Surrogate-model predictions

Compound; Space group; Case; Functional; Result
MgO; Fm-3m; nearest-neighbor pair of S replacing an O atom and La at a Mg site; ML-HSE06; binding energy of the pair in charge state +2 -0.25 eV
hexagonal BN; -; Mg on B's site next to interstitial Li; surrogate HSE06; binding energy with the Fermi level at the valence band's top 0.45 eV
beta-Si3N4; P63/m; first-neighbour pair formed by Ta on the Si sublattice and Mg at a site normally held by Si; estimated HSE06; binding energy (attraction positive) for Mg_Si(-2) + Ta_Si(-1) → Mg_Si–Ta_Si(-3) -0.72 eV
monoclinic HfO2; -; nearest-neighbor pair of a titanium atom occupying a hafnium site and niobium at a hafnium site; ML-predicted HSE06; binding energy for Nb_Hf(+1) + Ti_Hf(+1) → Nb_Hf–Ti_Hf(+2) -0.1 eV
α-Al2O3; -; Ge_Al-N_i pair; ML-predicted HSE06; charge-neutral pair binding energy 3.11 eV
wurtzite AlN; P63mc; 1NN complex of interstitial Ni with a single O interstitial; ML-predicted HSE06; stabilization energy of the pair in Ni_i(+1) + O_i(-2) → Ni_i–O_i(-1) 1.77 eV
4H-SiC; -; Ti_Si-Zn_C pair; ML-HSE06; neutral-state association energy 0.98 eV
SiGe, ordered as zinc blende (the real alloy is random); -; As substituting for Ge as a nearest neighbour of interstitial F; ML-estimated HSE06; binding energy for E_F pinned at the conduction band's bottom 0.47 eV
crystalline InGaZnO4, with Ga and Zn ordered in rows; -; nearest-neighbour configuration of one Li atom in an interstitial position and Hf on the Ga sublattice; ML-HSE06; binding energy for Hf_Ga(+1) + Li_i(+1) → Hf_Ga–Li_i(+2) -0.22 eV
C; Fd-3m; B on C's site next to interstitial Cl; ML-estimated HSE06; binding energy (positive if they attract) (B_C(-1) + Cl_i(+1) + h⁺ → B_C–Cl_i(+1)) 2.04 eV
beta-Ga2O3; C2/m; Ti atom occupying a Ga site paired with an extra, interstitial Cr atom; estimated HSE06; binding energy for Ti_Ga(0) + Cr_i(+1) → Ti_Ga–Cr_i(+1) 0.18 eV
wurtzite GaN; P63mc; Ge on Ga's site next to interstitial Mn; ML-estimated HSE06; binding energy (positive if they attract) (Ge_Ga(+1) + Mn_i(0) + e⁻ → Ge_Ga–Mn_i(0)) 0.14 eV
bulk 2H-WSe2; -; N_Se-Ni_W complex; ML-HSE06; binding energy for N_Se(-1) + Ni_W(0) → N_Se–Ni_W(-1) 0.05 eV
monoclinic ZrO2; -; Sb on the Zr site paired with Ti at a Zr site; ML-estimated HSE06; fixed-charge binding energy for Sb_Zr(-1) + Ti_Zr(-1) → Sb_Zr–Ti_Zr(-2) -0.03 eV
rutile SnO2; -; nearest-neighbour configuration of interstitial Be and one Ca atom in place of a host Sn atom; surrogate HSE06; defect-pair binding energy for Ca_Sn(-2) + Be_i(+2) → Ca_Sn–Be_i(0) 2.5 eV
cubic In2O3; -; Ca_In-Cu_In pair; estimated HSE06; charge-conserving binding energy for Ca_In(-1) + Cu_In(-2) → Ca_In–Cu_In(-3) -0.69 eV
hexagonal La2O3; -; B substituting for La next to an extra, interstitial C atom; ML-estimated HSE06; energy lowering upon pairing, B_La(0) + C_i(+2) → B_La–C_i(+2) 2.54 eV
2H-MoS2; P63/mmc; single Nb atom replacing Mo immediately neighbouring the As_Mo substitutional defect; surrogate HSE06; binding energy associated with As_Mo(0) + Nb_Mo(-1) → As_Mo–Nb_Mo(-1) 0.01 eV
rutile GeO2; -; Ba_Ge-Ba_Ge pair; ML-predicted HSE06; binding energy (positive if they attract) (between neutral defects) 2.57 eV
hafnon, HfSiO4; -; Ga on Si's site next to Mg on Hf's site; surrogate HSE06; E_B (neutral) 0.79 eV
rutile TiO2; -; magnesium in place of one titanium atom paired with zinc replacing a titanium atom; ML-estimated HSE06; charge-neutral pair binding energy 0.59 eV
zinc-blende GaAs; -; complex of an As_Ga substitution and a missing As atom; estimated HSE06; binding energy of the +1 complex 1.67 eV
silicon; -; single Cu interstitial directly beside the Ag-on-Si substitution; surrogate HSE06; binding energy at E_F = mid-gap 0.77 eV
diamond-cubic Ge; Fd-3m; nearest-neighbor pair of an In_Ge substitution and an aluminum atom occupying a germanium site; ML-predicted HSE06; binding energy (positive if they attract) (Fermi level at the conduction band's bottom) -0.64 eV
HfZrO4; Pc; single P atom replacing Zr as a nearest neighbour of one S atom in place of a host O atom, an ordered alloy; ML-predicted HSE06; complex binding energy with E_F at the host's own trapped hole's level 0.85 eV
zinc-blende ZnSe; -; substitutional sodium on the zinc sublattice beside substitutional beryllium on the zinc sublattice; ML-predicted HSE06; charge-conserving binding energy for Be_Zn(0) + Na_Zn(-1) → Be_Zn–Na_Zn(-1) 0.16 eV
zinc-blende GaP; -; 1NN complex of Ge substituting for Ga with a single Cr interstitial; ML-estimated HSE06; binding energy (attraction positive) for Ge_Ga(+1) + Cr_i(-1) → Ge_Ga–Cr_i(0) 0.54 eV
low quartz (SiO2); -; H_i-Na_i complex; surrogate HSE06; neutral complex dissociation energy 4.47 eV
CuAu-I ordered InGaAs2; P-4m2; Ba on In's site next to Zr on Ga's site, an ordered alloy; ML-predicted HSE06; energy gain upon Ba_In(-1) + Zr_Ga(+1) → Ba_In–Zr_Ga(0) 0.25 eV
Si2N2O; Cmc21; 1NN complex of Be on the Si sublattice with one La atom in place of a host Si atom; surrogate HSE06; Fermi-level-dependent binding energy at the conduction band's bottom -1.09 eV
zincite (ZnO); -; O monovacancy immediately neighbouring substitutional Ca on the Zn site; ML-predicted HSE06; pair binding energy (Ca_Zn(0) + v_O(+2) → Ca_Zn–v_O(+2)) 0.09 eV
tungstenite (WS2); P63/mmc; Ta-on-W substitution with Sn substituting for W as its nearest neighbour; ML-estimated HSE06; reaction energy gain for Sn_W(-2) + Ta_W(-1) → Sn_W–Ta_W(-3) -1.05 eV